Estimates for ideal, clean interfaces

At the ML-predicted r²SCAN+rVV10 level, a fcc Cu(100)/cubic YbHg(100) stack shows a work of separation (WoS) of 2.6 J/m2.

According to ML-predicted r²SCAN+rVV10, a cubic Cu3NbSe4(100)/cubic MgAl2O4(100) stack has a work of separation (WoS) of 0.87 J/m2.

According to ML-predicted r²SCAN+rVV10, P-3m1 BaMg2As2(0001) on Pm-3m Na3OCl(100) has a work of separation (WoS) of 1.2 J/m2.

According to ML-predicted r²SCAN+rVV10, a cubic ScAl3(100)/cubic TiNiSn(110) stack (remark: this method failed a lab check: work of separation) has a work of separation (WoS) of 2.89 J/m2.

At the ML-predicted r²SCAN+rVV10 level, a tetragonal BiOF(001)/monoclinic YTaO4(001) stack shows a work of separation (WoS) of 1.26 J/m2.

At the ML-predicted r²SCAN+rVV10 level, a tetragonal CuGaSe2(101)/chalcopyrite MgGeP2(101) stack shows a work of separation (WoS) of 0.9 J/m2.

At the ML-predicted r²SCAN+rVV10 level, Pm-3m AuZn(111) on P42/mnm TaO2(100) shows a work of separation (WoS) of 0.95 J/m2.

At the ML-predicted r²SCAN+rVV10 level, a tetragonal Ta2Se(001)/chalcopyrite MgGeAs2(110) stack (remark: this method failed a lab check: work of separation) shows a work of separation (WoS) of 0.32 J/m2.

At the ML-predicted r²SCAN+rVV10 level, a tetragonal CuAl2(110)/tetragonal Co2B(110) stack shows a work of separation (WoS) of 4.16 J/m2.

According to ML-predicted r²SCAN+rVV10, a tetragonal TiAlN2(001) [rock salt (100)]/cubic LaZn(100) stack has a work of separation (WoS) of 2.11 J/m2.

According to ML-predicted r²SCAN+rVV10, Fm-3m Fe3Al(111) on F-43m GaAs(111)B (remark: this method failed a lab check: work of separation) has a work of separation (WoS) of 2.77 J/m2.

At the ML-predicted r²SCAN+rVV10 level, a cubic Nb3Ge(111)/trigonal CaCd2P2(0001) stack (remark: this method failed a lab check: work of separation) shows a work of separation (WoS) of 2.65 J/m2.

According to ML-predicted r²SCAN+rVV10, Fm-3m TiN(100) on Pm-3m VTc(110) has a work of separation (WoS) of 2.67 J/m2.

At the ML-predicted r²SCAN+rVV10 level, a body-centered cubic Mo(110)/cubic TiRu(111) stack shows a work of separation (WoS) of 4.83 J/m2.

At the ML-predicted r²SCAN+rVV10 level, Pm-3m NbIr3(110) on I41/a CaZnF4(101) (remark: this method failed a lab check: work of separation) shows a work of separation (WoS) of 1.82 J/m2.

At the ML-predicted r²SCAN+rVV10 level, a face-centered cubic Pd(110)/hexagonal BaAg5(0001) stack shows a work of separation (WoS) of 2.92 J/m2.

According to ML-predicted r²SCAN+rVV10, an orthorhombic Cu2SnTe3(101)/trigonal BaMg2Sb2(0001) stack (remark: this method failed a lab check: work of separation) has a work of separation (WoS) of 0.64 J/m2.

According to ML-predicted r²SCAN+rVV10, a cubic RuGe(100)/trirutile-type Bi2MgO6(100) stack has a work of separation (WoS) of 3.01 J/m2.

At the ML-predicted r²SCAN+rVV10 level, Pm-3m ScPt3(100) on P63/mmc Zr3Al3C5(0001) shows a work of separation (WoS) of 4.23 J/m2.

At the ML-predicted r²SCAN+rVV10 level, a cubic NiAl(111)/cubic HfO2(111) stack (remark: this method failed a lab check: work of separation) shows a work of separation (WoS) of 1.28 J/m2.

According to ML-predicted r²SCAN+rVV10, a tetragonal Mo5Si3(100)/orthorhombic CaAg(010) stack has a work of separation (WoS) of 2.02 J/m2.

According to ML-predicted r²SCAN+rVV10, a tetragonal WSi2(001)/cubic YP(100) stack has a work of separation (WoS) of 1.55 J/m2.

At the ML-predicted r²SCAN+rVV10 level, Sn(100) on ZrC(110) (rock salt structure) (remark: this method has passed no lab check, and failed one on pairs that react) shows an interfacial cleavage energy of 2.69 J/m2.

According to ML-predicted r²SCAN+rVV10, Fm-3m Al(110) on I-4 Zr3Te(100) has a work of separation (WoS) of 2.74 J/m2.